Machine-learning estimates, not calculations

Q: What does ML-estimated r2SCAN+rVV10 give for P63/mmc PtSn(10-11) on R-3m NaYS2(10-11) (remark: this method failed a lab check: work of separation)?
A: The work of separation is 1.4 J m⁻².

Task: estimate the ML-estimated r2SCAN+rVV10 result for P42/mnm TaO2(100) on Im-3m W(110).
Answer: work of separation 2.4 J m⁻²

Q: What does ML-estimated r2SCAN+rVV10 give for the MnP-structured PdSi(111)–Ce(111) interface (remark: this method has passed no lab check, and failed one on pairs that react)?
A: The work of separation is 2.9 J m⁻².

Q: What does ML-estimated r2SCAN+rVV10 give for the P6/mmm NdGa2(0001)/C2/m Pt3Si(11-1) interface?
A: The work of separation is 3.7 J m⁻².

Q: What does ML-estimated r2SCAN+rVV10 give for P4/mbm Ta3B2(110) on P63/m Nb3Te4(10-10)?
A: The work of separation is 2.5 J m⁻².

Q: What does ML-estimated r2SCAN+rVV10 give for the R-3m HgIn(10-14)/P6_3/m Si3N4(10-10) interface (remark: this method failed a lab check: work of separation)?
A: The work of separation is 1.7 J m⁻².

Task: estimate the ML-estimated r2SCAN+rVV10 result for the Fm-3m ZrB12(100)/I4_1md NbAs(001) interface.
Answer: work of separation 4.2 J m⁻²

Q: What does ML-estimated r2SCAN+rVV10 give for P42/mnm MgF2(100) on I-42d CuInTe2(110)?
A: The work of separation is 0.3 J m⁻².

Q: What does ML-estimated r2SCAN+rVV10 give for P4/mmm MnIr(112) on P42/mnm MgF2(100) (remark: this method failed a lab check: work of separation)?
A: The work of separation is 0.6 J m⁻².

Task: estimate the ML-estimated r2SCAN+rVV10 result for the Pbcm CaNb2O4(100)/Fm-3m CaSe(100) interface.
Answer: work of separation 0.7 J m⁻²

Task: estimate the ML-estimated r2SCAN+rVV10 result for the C2/m CoGe(110)/Cmcm YGe(010) interface.
Answer: work of separation 2.7 J m⁻²

Q: What does ML-estimated r2SCAN+rVV10 give for the P-43m Cu3NbS4(110)/Fm-3m Cs2PbCl6(110) interface?
A: The work of separation is 0.7 J m⁻².

Q: What does ML-estimated r2SCAN+rVV10 give for the Pm-3m NbRh3(100)/Fd-3m ScNi2(110) interface?
A: The work of separation is 4.5 J m⁻².

Q: What does ML-estimated r2SCAN+rVV10 give for the Mo-terminated rhombohedral MoB2-structured MoB2(0001)–Sb(0001) interface (remark: this method has passed no lab check, and failed one on pairs that react)?
A: The work of separation is 2 J m⁻².

Task: estimate the ML-estimated r2SCAN+rVV10 result for the P4_2/mnm CrO2(110)/P4_2/nmc ZrO2(100) interface (remark: this method failed a lab check: work of separation).
Answer: work of separation 1.4 J m⁻²

Q: What does ML-estimated r2SCAN+rVV10 give for the Pm-3m LaZn(110)/I4/mcm Ba3SiO5(112) interface (remark: this method failed a lab check: work of separation)?
A: The work of separation is 0.8 J m⁻².

Q: What does ML-estimated r2SCAN+rVV10 give for the P4/nmm SmSF(001)/Fd-3m Ge(110) interface?
A: The work of separation is 0.8 J m⁻².

Q: What does ML-estimated r2SCAN+rVV10 give for the P-3m1 ZrTe2(0001)/Amm2 BaTiO3(010) interface (remark: this method failed a lab check: work of separation)?
A: The work of separation is 0.3 J m⁻².

Q: What does ML-estimated r2SCAN+rVV10 give for the I-4 Ti3Ge(110)/P6_3/mcm Ti5Si3(10-10) interface?
A: The work of separation is 3.8 J m⁻².

Q: What does ML-estimated r2SCAN+rVV10 give for the Pm-3m LaB6(111)/Fm-3m Th(111) interface?
A: The work of separation is 2.3 J m⁻².

Q: What does ML-estimated r2SCAN+rVV10 give for the Cmcm ScGe2(010)/I4_1/a CaZnF4(001) interface (remark: this method failed a lab check: work of separation)?
A: The work of separation is 1.4 J m⁻².

Q: What does ML-estimated r2SCAN+rVV10 give for the Pnnm PtO2(100)/F-43m LuNiSb(110) interface?
A: The work of separation is 4.1 J m⁻².

Task: estimate the ML-estimated r2SCAN+rVV10 result for the Fd-3m HfMo2(100)/P-3m1 SiTe2(01-11) interface.
Answer: work of separation 3.7 J m⁻²

Task: estimate the ML-estimated r2SCAN+rVV10 result for the P-3m1 CaI2(0001)/R-3m KDyS2(10-14) interface.
Answer: work of separation 0.2 J m⁻²

Task: estimate the ML-estimated r2SCAN+rVV10 result for P-6m2 NbN(10-12) on P4/nmm PrOCl(001) (remark: this method failed a lab check: work of separation).
Answer: work of separation 1 J m⁻²

Task: estimate the ML-estimated r2SCAN+rVV10 result for the P6_3/mmc Ru2B3(10-10)/I4/mmm Pa(110) interface.
Answer: work of separation 5.1 J m⁻²

Q: What does ML-estimated r2SCAN+rVV10 give for the Cmc2_1 BaZnF4(010)/Cmcm TlI(010) interface?
A: The work of separation is 0.3 J m⁻².

Task: estimate the ML-estimated r2SCAN+rVV10 result for the Pm-3m TiRe(100)/P6_3/mmc Ti(10-10) interface.
Answer: work of separation 6.3 J m⁻²

Task: estimate the ML-estimated r2SCAN+rVV10 result for the R3c BiFeO3(11-20)/Pnma YScO3(100) interface.
Answer: work of separation 2.8 J m⁻²

Task: estimate the ML-estimated r2SCAN+rVV10 result for the Fm-3m Pt(100)/P-1 CaGe2O5(100) interface (remark: this method failed a lab check: work of separation).
Answer: work of separation 1.2 J m⁻²

Task: estimate the ML-estimated r2SCAN+rVV10 result for the Pm-3m YPd3(110)/Pnma Cr3C2(001) interface.
Answer: work of separation 3.6 J m⁻²

Q: What does ML-estimated r2SCAN+rVV10 give for P4/mbm V3B2(100) on Pm-3m ScRh3(110)?
A: The work of separation is 5.5 J m⁻².